Mg₃Ni₂Ga₉ (Immm, No. 71)
functional: ML-r²SCAN+rVV10
ΔHf: -0.20 eV atom⁻¹